Calculated results with some random noise added

Formula  Space group  System  Theory  Reaction energy gain for Al_Hf(0) + Y_Hf(0) → Al_Hf–Y_Hf(0) [eV]
o-HfO2  Pca21  Al at a Hf site paired with Y in place of one Hf atom  approximate HSE06  1.65